Within ML-r2SCAN meta-GGA, Sc6InAs2Te3 in C2/m is found to have a R at the reflectance dip of 32.9 %.
Within ML-DFT (PBEsol), Ga3Sc8Ti5 in Pm-3m is found to have a magnetic moment per atom of 0.002 μB/atom.
MgLiK3Cl6 in R-3c was studied in ML-r2SCAN+rVV10, where its m_e* along c equals 0.43 m_0.
Within ML-r2SCAN meta-GGA, SnCoPr in P6_3mc is found to have an ε_2 at 1.5 eV excluding the intraband (Drude) term of 21.5.
Within ML-r2SCAN meta-GGA, V4AlTa2Ca2 in P1 is found to have a B of 69 GPa.
Ba2FeP2O9H in Pca2_1 was studied in ML-r2SCAN+U, where its stiffness coefficient c33 equals 135 GPa.
Within ML-r2SCAN meta-GGA, Y2AgIr3C4 in P-4m2 is found to have a Fermi-surface rms average of v_F of 4.76 ×10⁵ m/s.
Within ML-r2SCAN meta-GGA, Pd3IrIn4 in P4/mmm is found to have a cohesive energy of 4.12 eV/atom.
Within ML-r2SCAN+rVV10 and r2SCAN, In4Sb3P in I-42m is found to have a hole polaron effective mass of 0.232 m_0.
Ni6Fe5Ge in Immm was studied in ML-r2SCAN meta-GGA, where its volume-specific absorption cross-section σ_abs/V of a small sphere in H₂O (700–1350 nm) equals 4.74 μm²/μm³.
BeMgLa2O5 in C2 was studied in ML-r2SCAN meta-GGA, where its stiffness coefficient c66 equals 81.6 GPa.
Bi2Lu3Y5O15 in Pnma was studied in ML-r2SCAN meta-GGA, where its ionic part of the relative permittivity equals 15.5.
SnSr10Ge2Br24Cl2 in P2_1 was studied in ML-r2SCAN+rVV10, where its CB1–CB2 separation equals 0.05 eV.
GaRu3Y2 in P6_3/mmc was studied in ML-r2SCAN meta-GGA, where its bare Drude plasma energy equals 3.55 eV.
La2Ac2GaHg2 in C2/m was studied in ML-r2SCAN meta-GGA, where its DOS at the Fermi level equals 0.82 per eV per atom.
NaYPO4F in C2/m was studied in ML-r2SCAN meta-GGA, where its stiffness coefficient c11 equals 188 GPa.